Estimates, from a fitted model

# ML-estimated volume per atom [Å³]; ML-estimated thermal conductivity [W/(m K)]; ML-estimated elastic modulus [GPa]; ML-estimated bulk modulus [GPa]; ML-estimated Debye temperature Θ_D [K]
Na5CrNb2O8F2 = 12.2 1.5 120 87 480
Na6CuSb4 = 28 1.0 31 23.8 210
Rb2CoP2S6 = 25 1.2 26 20.2 200
CsEu3F10 = 15.8 2.1 66 51 260
SRhP = 15.0 21 270 175 504
Tm3Sn4Ni4 = 19.2 15 130 103 301
YCoS3 = 18.6 2.4 100 78 346
O10H7NS = 9.9 1.3 20 16.5 305
Cs2Hg3Ge2S8 = 28 0.49 29 21.6 155
Ba2O7Si2Sr = 15.5 1.6 100 83 380
NaVCuO4 = 11.9 2.5 90 70 429
TlH4C6NO3 = 11.6 1.5 20 16.2 228
K2Tm2TiF12 = 14.5 1.4 60 42.1 305
ordered K1.5Li1.5FeF6 = 13.6 2.3 55 43.3 386
BaZn4Co2C4 (P4/ncc) = 14.0 3.2 140 101 366
K2PdC4N4O4 = 15.7 2.4 25 19.3 246